# A fitted model's guesses for real and hypothetical materials (not calculations)

1. Li1 Te3 V1 (P2₁/c): ML-r²SCAN+U ΔH_f -0.57 eV atom⁻¹
2. Al2 As2 Sr1(001) slab (P2/m): ML-r²SCAN+rVV10 surface energy 0.81 J m-2